Compound & Symmetry & Case & Method & Remark & Result \\
\hline
Ge/Si$_{0.53125}$Ge$_{0.46875}$ heterojunction on Si$_{0.5}$Ge$_{0.5}$(001) & - & - & ML-HSE06 with spin–orbit coupling & this method failed a lab check & barrier height for electrons going from Ge to Si$_{0.53125}$Ge$_{0.46875}$ -0.27 eV \\
PtRhSbO$_{6}$ & Pbcn & - & ML-r2SCAN & - & average electron effective mass 1.25 m_e \\
I5Te8 & F-43m & (100) surface & ML-r2SCAN+rVV10 & - & workfunction 5.21 eV \\
CdTe & F-43m & point defect N$_{\mathrm{Te}}$ & ML-r2SCAN+rVV10 with HSE06 band edges & further charges may be stable & (0/-) defect level above the top of the valence band 0.06 eV \\
Sr & R-3m & dilute Ba solute & ML-r2SCAN+rVV10 & - & ΔH$_{sol}$ (elemental solute reference) 0.33 eV \\
CaLa$_{5}$ & P-3m1 & - & ML-r2SCAN & - & electron-phonon resistivity at 300 K 121 uOhm cm \\
ScGa on 6H-SiC(0001) & - & - & ML-r2SCAN with HSE06 band edges & this method failed a lab check & Schottky barrier Φ$_{n}$ 0.93 eV \\
Hf$_{2}$Cr$_{2}$C$_{3}$ & C2/m & (201)-oriented surface & ML-r2SCAN & - & specific surface energy 2.18 J m⁻² \\
PbTiO3/KTa0.5Nb0.5O3 on LSAT(001) & - & - & an ML model of a dielectric-dependent hybrid with spin–orbit coupling & this method failed a lab check & barrier height for electrons going from PbTiO$_{3}$ to KTa$_{0.5}$Nb$_{0.5}$O$_{3}$ -0.28 eV \\
Ce$_{3}$Pd$_{4}$Si$_{4}$ & Immm & - & ML-r2SCAN & - & formation enthalpy -0.94 eV per atom \\
Hg$_{2}$GeTe$_{4}$ & I-42m & - & ML-HSE06 & - & formation enthalpy -0.16 eV per atom \\
amorphous Si$_{17.1}$Ge$_{8.6}$In$_{5.5}$Hf$_{3.1}$O$_{65.8}$ & - & - & ML-r2SCAN+rVV10 & a learned potential made the glass & formation energy E$_{f}$ -2.52 eV per atom \\
Sr2HfZrSi2 & I4/mmm & - & ML-r2SCAN & - & G 31.2 GPa \\
amorphous Hf$_{20.3}$Ba$_{19.5}$O$_{60.2}$ & - & - & ML-r2SCAN with HSE06's shift & a learned potential made the glass; this method failed a lab check & estimated band gap energy by the Tauc method 5.12 eV \\
BiSnTaO6 & P-31c & - & ML-r2SCAN & - & formation enthalpy -2.18 eV per atom \\
HfNi$_{2}$Si$_{2}$ contact to CdTe(110) & - & - & ML-r2SCAN with HSE06 band edges & this method failed a lab check & Schottky barrier Φ$_{n}$ 0.15 eV \\
Mg6Ag23 & Fm-3m & - & ML-r2SCAN & - & formation enthalpy -0.07 eV per atom \\
CaRhV$_{2}$O$_{8}$ & C2/m & - & ML-r2SCAN & - & unscreened plasma frequency 0.76 eV \\
fcc Au & - & Mg in dilute solid solution & ML-r2SCAN & - & ΔH$_{sol}$ (elemental solute reference) -1.63 eV \\
Na$_{2}$Ba$_{3}$Ta$_{2}$W$_{2}$O$_{15}$ & P-3m1 & - & ML-r2SCAN & - & incompressibility 104 GPa \\
amorphous Sb oxynitride with 25% N & - & - & ML-r2SCAN with HSE06's shift & a learned potential made the glass; this method failed a lab check & estimated band gap energy by the Tauc method 2.90 eV \\
Ba$_{2}$AuSN & P2$_{1}$/m & - & ML-r2SCAN+rVV10 & - & G 22.2 GPa \\
Ti$_{2}$NbRh$_{3}$ & P4/mmm & - & ML-r2SCAN & - & unscreened plasma frequency 4.57 eV \\
Ta$_{5}$AlB$_{2}$ & I4/mcm & - & ML-r2SCAN & - & unscreened plasma frequency 3.02 eV \\